Note: every value here is a machine-learned estimate of the named method's result; none was calculated or measured. Some random noise has been added.

The interfacial segregation energy that ML-estimated r2SCAN assigns to interstitial Nb at the interface of Si(111) with an overlayer of CoSi (FeSi type) (remark: an idealized interface) is -2.2 eV.
In this work, the segregation energy per atom (most stable interface position minus a position inside the semiconductor) for an interstitial Nb atom at the interface that Si(111) forms with YGa2 (remark: an idealized interface) at the ML-estimated r2SCAN level is about -0.75 eV.
The ML-estimated HSE06 result for the pair stabilization energy (energy saved by combining two neutral defects into a neutral complex) of a single C atom replacing N in the first coordination shell of Cl substituting for N in wurtzite GaN is 3.4 eV.
In ML-estimated HSE06, the pair binding strength (energy by which the neutral pair lies below its separate neutral constituents) associated with the nearest-neighbour pair of an extra Mo atom between lattice sites and substitutional Nb in germanium is 1.4 eV.
In the case of a single Ru atom replacing Si and the Na interstitial side by side in hafnon, HfSiO4 (remark: all defects neutral), the defect-pair binding energy from ML-estimated HSE06 is 5.1 eV.
Within ML-estimated r2SCAN, the segregation energy for an extra N atom between lattice sites at the junction of HfN and Si(110) (remark: an idealized interface) comes to -1.7 eV.
As for the Pt_i defect at the interface between amorphous Sc0.9Si0.1O1.55 and Ge(001) (remark: an idealized interface; a learned potential made the glass), the solute segregation energy (energy with the dopant at its preferred interface site less that with it in the semiconductor) with ML-estimated r2SCAN comes out at -1.3 eV.
When an overlayer of Sc(0001) on TaN-ended Ta2N(11-21) (ε-Fe2N structure) with 1.2e15 B atoms per square centimetre at the buried interface (remark: not checked against measurements) is treated with ML-estimated r2SCAN, the work of separation is 3.6 J/m².
[ML-estimated HSE06] The overall binding energy for the Sn2TeV complex in silicon (remark: all defects neutral) is 4.6 eV.
ML-estimated HSE06 | the Zn-on-Ge substitution and the Al_i defect on neighbouring sites in GeO2 (P42/mnm) | defect-pair binding energy (all species neutral, positive for attraction) | 5.53 eV
With ML-estimated HSE06, the binding energy for the nearest-neighbour configuration of Sb on the Ga sublattice and the Bi_Ga substitutional defect in GaAs (F-43m) (remark: all defects neutral) is 0.8 eV.
With the ML-estimated HSE06 functional, the cumulative binding energy for a cluster of three Be and one P substituted next to a vacancy in Si (remark: all defects neutral) works out to 6.3 eV.
Question: For rutile TiO2 containing one Li atom in an interstitial position and substitutional La on the Ti site as nearest neighbours, what is the neutral complex binding energy in ML-estimated HSE06? Answer: 3.08 eV.
The complex binding energy (sum of the two neutral formation energies minus that of the neutral pair) obtained with ML-estimated HSE06 for the C_O substitutional defect paired with the Cr-on-Cu substitution at nearest-neighbour distance in Cu2O (Pn-3m) is about 2.30 eV.
